Surrogate-model predictions

HfO2 (Pca21), C on O's site next to interstitial F by estimated HSE06 hybrid DFT → binding energy (positive if they attract) (C_O(0) + F_i(-1) → C_O–F_i(-1)) 1.29 eV